Rough figures, taken from calculations and perturbed at random

approximate HSE06 run on quartz (silica) (P3_221, No. 154), (Vac_O–Mg_Si) defect complex (remark: the host may rearrange around Mg_Si–v_O(+2); a lower state of Mg_Si–v_O(+2) may be missing; Mg_Si–v_O(+2) may not be converged) finished: (2+/+) level's depth below the conduction band minimum = 6.33 eV
approximate HSE06 run on zinc-blende SiGe (F-43m), B on Ge's site next to interstitial H, an ordered alloy finished: (0/2−) level's depth below the conduction band minimum = 0.12 eV
approximate HSE06 run on IGZO (P2/m, No. 10), (F_i–Sn_Ga) defect complex, an ordered alloy finished: (+/0) level's depth below the conduction band minimum = 2.95 eV
approximate HSE06 run on cubic diamond (carbon), (S_C–S_C) defect complex finished: (+/0) level's depth below the conduction band minimum = 2.11 eV
approximate HSE06 run on 4H-silicon carbide, (Be_Si–Al_Si) defect complex (remark: Al_Si–Be_Si(+1) may not be converged; at or just beyond a band edge in HSE06) finished: (+/0) level's depth below the conduction band minimum = 3.22 eV
approximate HSE06 run on hexagonal lanthanum oxide, (Vac_O–Zr_La) defect complex finished: (2−/3−) level's depth below the conduction band minimum = 0.61 eV